Machine-learning estimates, not calculations

ML-predicted r2SCAN+rVV10 run on TiCoSb(110) covered by Ta3B2(111) (remark: this method failed a lab check: work of separation) finished: W_sep = 3.56 J/m²
ML-predicted r2SCAN+rVV10 run on NbPd3(001) covered by SrAg5(10-10) finished: W_sep = 2.59 J/m²
ML-predicted r2SCAN+rVV10 run on ScAlO3(001) covered by Ir(111) (remark: this method failed a lab check: work of separation) finished: W_sep = 1.75 J/m²
ML-predicted r2SCAN+rVV10 run on MgSiAs2(100) covered by Ir3Si4(100) (remark: this method failed a lab check: work of separation) finished: W_sep = 2.34 J/m²
ML-predicted r2SCAN+rVV10 run on Si2N2O(100) covered by AlF3(10-11) finished: W_sep = 2.55 J/m²
ML-predicted r2SCAN+rVV10 run on I4/m Nb4N5(100) on C2221 BaNb2O6(001) (remark: this method failed a lab check: work of separation) finished: W_sep = 1.76 J/m²
ML-predicted r2SCAN+rVV10 run on Zn2SnO4(001) [spinel (100)] covered by CuAu(001) (remark: this method failed a lab check: work of separation) finished: W_sep = 2.02 J/m²
ML-predicted r2SCAN+rVV10 run on NbRh3(100) covered by Y3Ge5(011) finished: W_sep = 4.19 J/m²
ML-predicted r2SCAN+rVV10 run on P4/mmm PdHg(111) on Fm-3m KCl(110) (remark: this method failed a lab check: work of separation) finished: W_sep = 0.54 J/m²
ML-predicted r2SCAN+rVV10 run on cubic ZnS(110) covered by Fe4N(110) (remark: this method failed a lab check: work of separation) finished: W_sep = 2.18 J/m²
ML-predicted r2SCAN+rVV10 run on PdGe(011) covered by NiAs(10-11) finished: W_sep = 2.02 J/m²
ML-predicted r2SCAN+rVV10 run on CdSnAs2(100) covered by NaBr(100) finished: W_sep = 0.19 J/m²